These calculated values have been blurred a little, so none is exact

{"formula": "baddeleyite (ZrO2)", "case": "Ti on the Zr site beside substitutional Ge on the Zr sublattice", "xc": "approximate HSE06", "binding energy (positive if they attract) (Ge_Zr(0) + Ti_Zr(0) → Ge_Zr–Ti_Zr(0)) [eV]": 0.12}
{"formula": "diamond", "case": "Ge on C's site next to S on C's site", "xc": "approximate HSE06", "charge-conserving binding energy for Ge_C(0) + S_C(+2) → Ge_C–S_C(+2) [eV]": -0.77}
{"formula": "silicon", "case": "Bi on the Si sublattice and the Au_Si substitutional defect side by side", "xc": "approximate HSE06", "defect-pair binding energy for Au_Si(0) + Bi_Si(+1) → Au_Si–Bi_Si(+1) [eV]": -0.05}
{"formula": "α-Al2O3", "case": "La-on-Al substitution adjacent to Ge on the Al sublattice", "xc": "approximate HSE06", "binding energy associated with Ge_Al(+1) + La_Al(+1) → Ge_Al–La_Al(+2) [eV]": -0.22}
{"formula": "InGaZnO4", "sg": "P2/m", "case": "nearest-neighbour pair of a single Hf atom replacing In and a vacancy on the O sublattice, an ordered alloy", "xc": "approximate HSE06", "energy gain upon Hf_In(+1) + v_O(+2) → Hf_In–v_O(+3) [eV]": -0.24}
{"formula": "HfSiO4", "sg": "I41/amd", "case": "Si on Hf's site next to a vacancy of O", "xc": "approximate HSE06", "binding energy (positive if they attract) (Si_Hf(0) + v_O(0) → Si_Hf–v_O(0)) [eV]": 0.52}
{"formula": "o-HfO2", "sg": "Pca21", "case": "single Mg atom replacing Hf paired with the Al_Hf substitutional defect at nearest-neighbour distance", "xc": "approximate HSE06", "remark": "the host may rearrange around Al_Hf–Mg_Hf(0); the host may rearrange around Mg_Hf(0)", "binding energy (positive if they attract) (between neutral defects) [eV]": 1.38}
{"formula": "wurtzite AlN", "case": "Zn_Al-Zn_Al pair", "xc": "approximate HSE06", "binding energy (positive if they attract) (between neutral defects) [eV]": 0.39}
{"formula": "3C-SiC", "sg": "F-43m", "case": "complex of a vacant C site and N at a site normally held by C at nearest-neighbour separation", "xc": "approximate HSE06", "binding energy (positive if they attract) (N_C(+1) + v_C(0) + e⁻ → N_C–v_C(0)) [eV]": 0.13}
{"formula": "wurtzite ZnO", "case": "nearest-neighbor pair of substitutional S on the O sublattice and substitutional Na on the Zn sublattice", "xc": "approximate HSE06", "remark": "a level of Na_Zn may be missing", "binding energy (positive if they attract) (between neutral defects) [eV]": 0.72}
{"formula": "low quartz (SiO2)", "case": "one Zr atom in place of a host Si atom in the first coordination shell of N at a site normally held by O", "xc": "approximate HSE06", "binding energy for E_F pinned at the valence band's top [eV]": 1.48}
{"formula": "α-quartz GeO2", "sg": "P3121", "case": "Al on the Ge sublattice as a nearest neighbour of an empty O lattice site", "xc": "approximate HSE06", "remark": "a lower state of Al_Ge–v_O(+2) may be missing", "equilibrium binding energy at the host's own trapped hole's level [eV]": 0.16}